Approximate values from a learned model for known or invented materials (not first-principles results).

Calculations on non-crystalline AlSiLaOxNy (Al:Si:La = 54:42:4, O:N = 50:50) with ML-r²SCAN with HSE06's shift (remark: a learned potential made the glass; this method failed a lab check) yield a predicted E_Tauc of 5.00 eV. With ML-DFT (r2SCAN), we obtain for KZn2ScO4 (R-3m) a m_h of 1.98 m_0. With ML-r²SCAN+rVV10, we obtain for P6/mmm YCu5(10-10) on Immm Rb2PtS2(001) (remark: this method failed a lab check) a work per unit area to separate the interface into two free surfaces of 0.79 J/m². With ML-DFT (r2SCAN), we obtain for Sc2CoAu (P4/mmm) a plasma frequency ω_p of 4.67 eV. Calculations on orthorhombic TaTi₂FeO₈ (Cmmm) with ML-r²SCAN+U yield a m_h of 1.83 m_0. With ML-DFT (r2SCAN), we obtain for rhombohedral Ir₄KP₆ (R3) a shear modulus G of 96 GPa. Calculations on an amorphous SiO₂–HfO₂ dielectric stack incorporating a layer of Pb–Sm–O with cation fractions of 75% Pb and 25% Sm with ML-DFT (r2SCAN) (remark: a learned potential made the glass; this method failed a lab check; the HfO2 is largely crystalline) yield a threshold voltage shift of -0.814 V. Calculations on NbFeTe₄ in bilayer form with ML-r²SCAN+rVV10 (remark: this method failed a lab check) yield an energy per unit area required to separate the layers of 0.365 J/m². Calculations on a rhombohedral MoS₂(0001)/cubic ZrO₂(111) heterostructure with ML-r²SCAN+rVV10 with HSE06 band edges yield a VBO (MoS₂ − ZrO₂) of 2.19 eV. Calculations on the (001) surface of LiIn2AsTe2 (I-4m2) with ML-r²SCAN+rVV10 yield a valence band maximum below the vacuum level of 4.38 eV. Calculations on ZnS/GaAs0.75Sb0.25 on GaAs(001) with ML-HSE06+SOC (remark: this method failed a lab check) yield a VBO (ZnS − GaAs₀.₇₅Sb₀.₂₅) of -1.74 eV. With ML-DFT (r2SCAN), we obtain for orthorhombic Pb₂O₃ (Pmn2₁) a predicted VBM–CBM gap of 1.08 eV. Calculations on orthorhombic Ga₂Pt₅ (Ibam) with ML-DFT (r2SCAN) yield a bulk elastic modulus of 214 GPa. With ML-r²SCAN+rVV10, we obtain for amorphous Ta57Hf26Si17 oxide (remark: a learned potential made the glass) a density ρ of 7.03 g/cm^3. With ML-DFT (r2SCAN), we obtain for ScAg4Ga (P6/mmm) a plasma frequency ω_p of 5.30 eV. Calculations on orthorhombic Y₄LaSe₅ (Immm) with ML-r²SCAN+rVV10 yield a predicted VBM–CBM gap of 0.00 eV. With ML-DFT (r2SCAN), we obtain for an amorphous SiO₂–HfO₂ dielectric stack incorporating a layer of Th–Nb–O with cation fractions of 75% Th and 25% Nb (remark: a learned potential made the glass; this method failed a lab check; the HfO2 is largely crystalline) a threshold voltage shift of -0.289 V. With ML-r²SCAN+U, we obtain for trigonal RuFe₄FrSe₂O₁₄ (P3̄) an average electron effective mass of 7.4 m_0. With ML-r²SCAN+rVV10, we obtain for non-crystalline In₀.₃₈Zn₀.₂₈Ga₀.₂₃Nb₀.₁₁O₁.₄₇ (remark: a learned potential made the glass) a density ρ of 5.98 g/cm^3. Calculations on PtSn₄ on a Si(100) substrate with ML-r²SCAN with HSE06 band edges (remark: this method failed a lab check) yield a Φ_Bn of 0.63 eV. With ML-DFT (r2SCAN), we obtain for the (001) surface of BaZnH4 (I41/a) a valence band maximum below the vacuum level of 5.35 eV. With ML-hybrid DFT (HSE06), we obtain for Ge on P's site in Ca3Si8P14 (P21/c) (remark: further charges may be stable) a (-/0) thermodynamic transition level above the valence band edge of 0.17 eV. Calculations on P21/m ZrS3(001) on Fm-3m HfO2(110) with ML-r²SCAN+rVV10 with HSE06 band edges yield a VBO (ZrS₃ − HfO₂) of -0.58 eV. With ML-r²SCAN with hybrid band edges, we obtain for the Ga₂Si₂O₇/GaN interface (remark: a learned potential made the glass; this method failed a lab check) a CBO (Ga₂Si₂O₇ − GaN) of 2.03 eV. With ML-HSE06+SOC, we obtain for the Al₀.₈₇₅Ga₀.₁₂₅As₀.₃₇₅Sb₀.₆₂₅/Al₀.₃₇₅Ga₀.₆₂₅As₀.₀₆₂₅Sb₀.₉₃₇₅ heterojunction, coherently strained to (001)-oriented InAs (remark: this method failed a lab check) a CBO (Al₀.₃₇₅Ga₀.₆₂₅As₀.₀₆₂₅Sb₀.₉₃₇₅ − Al₀.₈₇₅Ga₀.₁₂₅As₀.₃₇₅Sb₀.₆₂₅) of 0.07 eV. With ML-r²SCAN+rVV10 with HSE06 band edges, we obtain for P-3m1 Pr2O2S(0001) on P42/mnm MgF2(100) (remark: 4f levels left out) a VBO (Pr₂O₂S − MgF₂) of 4.70 eV. Calculations on orthorhombic GaCa₁₁P₉ (Iba2) with ML-DFT (r2SCAN) yield a m_h of 0.75 m_0. Calculations on amorphous Sb43W14In13Se30 with ML-r²SCAN+rVV10 (remark: a learned potential made the glass) yield a density ρ of 6.63 g/cm^3. Calculations on interstitial thallium in monoclinic Ag₂Tl₁₀Ge₂S₁₉ (P2₁/m) with ML-hybrid DFT (HSE06) (remark: further charges may be stable) yield a (0/+) thermodynamic transition level above the valence band edge of 1.25 eV. Calculations on Sb₂NiSe₆ in bilayer form with ML-r²SCAN+rVV10 (remark: this method failed a lab check) yield an energy per unit area required to separate the layers of 0.314 J/m². With ML-r²SCAN+rVV10 with HSE06 band edges, we obtain for the YPO₄(100)/Cu(001) interface a Φ_Bn of 3.47 eV. With ML-r²SCAN+rVV10 with HSE06 band edges, we obtain for the PbWO₄(001)/Na(110) interface a Φ_Bn of 0.49 eV.